Estimated by a model fitted to DFT

We ran ML-DFT-r2SCAN on N-vacancy-assisted migration of N-site Cl in orthorhombic disilicon dinitride oxide (Cmc21) (orthorhombic, +3 charge state) and found that its migration barrier is 4.37 eV.

When the (Cu_{i} + N_{i}) complex in m-hafnia is calculated with ML-predicted DFT-HSE06, the E_bind (positive means attraction) for Fermi level at the host's own trapped hole's level is -1.42 eV.

We ran surrogate DFT-HSE06 on Si on Ca's site next to interstitial Ni in CaF2 (Fm-3m) (remark: shallow levels aren't counted) and found that its (+4/+3) CTL above the VBM is 3.01 eV.

We ran surrogate DFT-HSE06 on the (Cd_{Al} + O_{i}) complex in sapphire (aluminum oxide) and found that its E_bind (positive means attraction) for Cd_{Al}^-1 + O_{i}^0 -> (Cd_{Al}-O_{i})^-1 is 0.28 eV.

When Ga on Zn's site next to W on In's site in InGaZnO4 (P2/m) (an ordered alloy) is calculated with ML-predicted DFT-HSE06 (remark: shallow levels aren't counted), the (+3/+2) CTL above the VBM is 2.31 eV.

When Ta migration by the interstitial mechanism in YF3 (Pnma) (orthorhombic, charge +2) is calculated with surrogate DFT-HSE06, the migration barrier is 1.83 eV.

When the (C_{i} + F_{i}) complex in α-quartz silicon dioxide is calculated with surrogate DFT-HSE06 (remark: shallow levels aren't counted), the (0/-1) CTL above the VBM is 4.89 eV.

When As on Si's site next to Zn on Si's site in beta-Si3N4 (P63/m) is calculated with ML-DFT-HSE06, the E_bind (positive means attraction) for As_{Si}^+1 + Zn_{Si}^0 -> (As_{Si}-Zn_{Si})^+1 is 0.34 eV.

When the (N_{O} + N_{i}) complex in beta-gallium(III) oxide (C2/m) is calculated with surrogate DFT-HSE06, the E_bind (positive means attraction) for N_{O}^+2 + N_{i}^+2 -> (N_{O}-N_{i})^+4 is 0.22 eV.

When the (Fe_{Ga} + Ni_{i}) complex in hexagonal gallium(III) nitride is calculated with ML-estimated DFT-HSE06, the E_bind (positive means attraction) for Fe_{Ga}^-1 + Ni_{i}^0 -> (Fe_{Ga}-Ni_{i})^-1 is 0.65 eV.

When the (Br_{O} + Mg_{In}) complex in bixbyite indium(III) oxide (Ia-3) is calculated with ML-predicted DFT-HSE06 (remark: shallow levels aren't counted), the (+2/0) CTL above the VBM is 0.84 eV.

When the (Cu_{Ga} + O_{As}) complex in CuAu-I ordered In0.5Ga0.5As (chemically ordered alloy) is calculated with surrogate DFT-HSE06 (remark: shallow levels aren't counted), the (0/-1) CTL above the VBM is 0.03 eV.

When the (Mo_{C} + Te_{C}) complex in cubic carbon (Fd-3m) is calculated with estimated DFT-HSE06, the E_bind (positive means attraction) for Mo_{C}^+2 + Te_{C}^+2 -> (Mo_{C}-Te_{C})^+4 is -3.27 eV.

When the (Ge_{Zn} + Cr_{i}) complex in zinc-blende ZnS (F-43m) is calculated with ML-predicted DFT-HSE06 (remark: shallow levels aren't counted), the (+4/+3) CTL above the VBM is 0.13 eV.

When the (Ta_{Zn} + H_{i}) complex in zinc-blende ZnSe is calculated with ML-predicted DFT-HSE06 (remark: shallow levels aren't counted), the (+2/0) CTL above the VBM is 1.13 eV.

When the (Ca_{Zr} + Li_{Zr}) complex in m-zirconium dioxide is calculated with ML-estimated DFT-HSE06 (remark: shallow levels aren't counted), the (-3/-5) CTL below the CBM is 2.8 eV.

When the (Sr_{Ge} + Zn_{Ge}) complex in hexagonal germania is calculated with surrogate DFT-HSE06 (remark: shallow levels aren't counted), the (-3/-4) CTL above the VBM is 4.26 eV.

When Ta-vacancy-assisted migration of Ta-site In in cubic tantalum metal (Im-3m) (bcc) is calculated with ML-DFT-r2SCAN, the migration barrier is 0.95 eV.

When the (Nb_{Si} + H_{i}) complex in zinc-blende Si0.5Ge0.5 (chemically ordered alloy) is calculated with ML-estimated DFT-HSE06 (remark: shallow levels aren't counted), the (0/-1) CTL above the VBM is 0.87 eV.

When the (La_{Zn} + C_{i}) complex in wurtzite zinc(II) oxide (P63mc) is calculated with ML-DFT-HSE06, the E_bind (positive means attraction) for neutral pair from neutral constituents is 0.24 eV.

When interstitial S (S_{i}) diffusion in cubic yttria (Ia-3) (bixbyite, neutral) is calculated with ML-DFT-r2SCAN, the migration barrier is 1.32 eV.

We ran estimated DFT-HSE06 on Ca on La's site next to F on O's site in hexagonal La2O3 (P-3m1) and found that its E_bind (positive means attraction) for Ca_{La}^-1 + F_{O}^-1 -> (Ca_{La}-F_{O})^-2 is 0.1 eV.

We ran ML-predicted DFT-HSE06 on the (Zr_{Sn} + H_{i}) complex in rutile stannic oxide and found that its E_bind (positive means attraction) for Zr_{Sn}^0 + H_{i}^+1 -> (Zr_{Sn}-H_{i})^+1 is 0.16 eV.

When B-vacancy-assisted migration of B-site Y in cubic boron arsenide (F-43m) (zinc-blende, +3 charge state) is calculated with estimated DFT-HSE06, the migration barrier is 4.06 eV.

When C-vacancy-assisted migration of C-site Lu in hexagonal silicon carbide (P63mc) (4H, -2 charge state) is calculated with surrogate DFT-HSE06, the migration barrier is 4.3 eV.

When a complex of a Si atom occupying an Al lattice site and vanadium at an interstitial site in wurtzite aluminum nitride is calculated with estimated DFT-HSE06, the E_bind (positive means attraction) for Si_{Al}^+1 + vanadium_{i}^+3 -> (Si_{Al}-vanadium_{i})^+4 is -1.58 eV.

When the (In_{Ga} + Zn_{Ga}) complex in cubic gallium(III) phosphide is calculated with surrogate DFT-HSE06, the E_bind (positive means attraction) for EF at midgap is 0.01 eV.

We ran ML-DFT-r2SCAN on Cr migration by the interstitial mechanism in ZnTe (F-43m) (zinc-blende, charge +2) and found that its migration barrier is 0.77 eV.

When the (Ti_{B} + O_{i}) complex in h-boron nitride (P63/mmc) is calculated with ML-estimated DFT-HSE06, the E_bind (positive means attraction) for Ti_{B}^+1 + O_{i}^0 -> (Ti_{B}-O_{i})^+1 is 1.27 eV.

When the (Cr_{i} + F_{i}) complex in diamond cubic silicon (Fd-3m) is calculated with surrogate DFT-HSE06, the E_bind (positive means attraction) for neutral pair from neutral constituents is 1.73 eV.

We ran estimated DFT-r2SCAN on Sr migration by the vacancy mechanism in Sc2O3 (Ia-3) (bixbyite, on Sc's site, paired with a vacancy of Sc, charge -4) and found that its migration barrier is 2.8 eV.

When the (P_{O} + Na_{i}) complex in anatase titania is calculated with surrogate DFT-HSE06 (remark: shallow levels aren't counted), the (+6/0) CTL above the VBM is 2.55 eV.